Machine-learning estimates, not calculations

Formula & System & Theory & Migration barrier [eV] \\
\hline
corundum alumina & diffusion of the Sb_{Al}-V_{Al} complex, 1- charge state & ML-estimated DFT-r2SCAN & 2.58 \\
tetragonal zirconia & migration of the Mn interstitial, 2+ charge state & ML-DFT-r2SCAN & 2.17 \\